# Properties predicted by machine learning for possibly hypothetical materials (not simulated directly)

With ML-r2SCAN+rVV10, we obtain for triclinic B14H14N2S3 (P-1) an effective mass of electrons of 5.2 m_0.